Estimated by a model fitted to DFT

estimated r2SCAN+rVV10 gives a film of tetragonal Ba4As2O(001) on cubic PbTe(100) a work of separation of 0.75 J/m².
estimated r2SCAN+rVV10 gives a film of hexagonal Zr5Al3C(10-10) on B2 HoRh(110) a work of separation of 3.06 J/m².
estimated r2SCAN+rVV10 gives a film of L12 NbIr3(110) on cubic YP(100) a work of separation of 3.28 J/m².
estimated r2SCAN+rVV10 gives a film of cubic Sc3InN(100) on TaN(10-10) [P-6m2] a work of separation of 2.93 J/m².
estimated r2SCAN+rVV10 predicts that a film of CsCl-type NdCd(100) on orthorhombic PtGe(001) has a work of separation of 3.22 J/m².
estimated r2SCAN+rVV10 predicts that a film of tetragonal Ta4N5(001) on TiSi2(010) [Cmcm] has a work of separation of 3.19 J/m².
estimated r2SCAN+rVV10 predicts that a film of fcc Al(111) on C15 ZrW2(110) has a work of separation of 4.39 J/m².
estimated r2SCAN+rVV10 gives P-4m2 AlGaAs2(001) [zincblende (100)] on Cmc21 SrBi2Ta2O9(100) a work of separation of 1.36 J/m².
estimated r2SCAN+rVV10 predicts that a film of cubic RbMnF3(100) on cubic CaSe(100) has a work of separation of 1.11 J/m².
estimated r2SCAN+rVV10 gives a film of tetragonal CuAu(001) on rhombohedral CuFeO2(01-12) (remark: this method failed a lab check: work of separation) a work of separation of 1.66 J/m².
estimated r2SCAN+rVV10 gives La(001) on CoSi2(111) (fluorite structure) (remark: this method has passed no lab check, and failed one on pairs that react) a work of separation of 3.34 J/m².
estimated r2SCAN+rVV10 gives a film of cubic ZnAl2O4(100) on tetragonal AlInAs2(112) [zincblende (110)] a work of separation of 2.05 J/m².
estimated r2SCAN+rVV10 gives a film of cubic HfN(100) on cubic ScPdSb(100) (remark: this method failed a lab check: work of separation) a work of separation of 1.93 J/m².
estimated r2SCAN+rVV10 gives Im-3m Ta(110) on Fddd RuGa2(010) (remark: this method failed a lab check: work of separation) a work of separation of 3.97 J/m².
estimated r2SCAN+rVV10 gives a film of cubic ScPd3(111) on C40 TaGe2(0001) a work of separation of 3.49 J/m².
estimated r2SCAN+rVV10 predicts that a film of tetragonal NbTe4(100) on rhombohedral Sr2NBr(0001) (remark: this method failed a lab check: work of separation) has a work of separation of 0.21 J/m².